Surrogate-model predictions

| Crystal | Theory | Remark | Result |
|---|---|---|---|
| face-centered cubic Pd(100) on an orthorhombic Y<sub>3</sub>Ge<sub>5</sub>(001) substrate | estimated r2SCAN+rVV10 | - | work of interfacial separation 4.5 J m⁻² |
| rhombohedral PdCoO<sub>2</sub>(01-12) on a monoclinic Ag<sub>2</sub>SiS<sub>3</sub>(001) substrate | estimated r2SCAN+rVV10 | this method failed a lab check: work of separation | work of interfacial separation 0.6 J m⁻² |
| hexagonal Ru<sub>7</sub>B<sub>3</sub>(0001) on a delafossite PtCoO<sub>2</sub>(0001) substrate | estimated r2SCAN+rVV10 | - | work of interfacial separation 5.6 J m⁻² |
| Mn5Si3-type Ti<sub>5</sub>Si<sub>3</sub>(10-11) on a hexagonal Hf<sub>3</sub>Al<sub>3</sub>C<sub>5</sub>(0001) substrate | estimated r2SCAN+rVV10 | - | work of interfacial separation 3 J m⁻² |
| Ti(0001) on Ti-ended TiB2(0001) (aluminium diboride structure) | estimated r2SCAN+rVV10 | this method has passed no lab check, and failed one on pairs that react | work of separation (WoS) 4.5 J m⁻² |
| chalcopyrite AgGaTe<sub>2</sub>(110) on a monoclinic As<sub>2</sub>Te<sub>3</sub>(201) substrate | estimated r2SCAN+rVV10 | - | work of interfacial separation 0.2 J m⁻² |
| tetragonal Pt<sub>3</sub>Ge(101) on an orthorhombic Cr<sub>3</sub>C<sub>2</sub>(001) substrate | estimated r2SCAN+rVV10 | - | work of interfacial separation 4 J m⁻² |
| B-terminated W<sub>2</sub>B(001) (CuAl2 type) covered by Pd(001) | estimated r2SCAN+rVV10 | this method has passed no lab check, and failed one on pairs that react | work of separation (WoS) 4.4 J m⁻² |
| B2 PrCd(100) on a cubic Ge(100) substrate | estimated r2SCAN+rVV10 | this method failed a lab check: work of separation | work of interfacial separation 2.9 J m⁻² |
| body-centered cubic Na(100) on a monoclinic TiO(20-1) substrate | estimated r2SCAN+rVV10 | - | work of interfacial separation 0.8 J m⁻² |
| hexagonal SrPd<sub>5</sub>(10-10) on an orthorhombic ZrSi(001) substrate | estimated r2SCAN+rVV10 | - | work of interfacial separation 4.1 J m⁻² |
| Pm-3m NiAl(110) on P-4m2 AlInAs2(100) [zincblende (110)] | estimated r2SCAN+rVV10 | this method failed a lab check: work of separation | work of interfacial separation 1.7 J m⁻² |